1. AuGa2 on CdTe(001): ML-r²SCAN interface energy 0.5 J/m²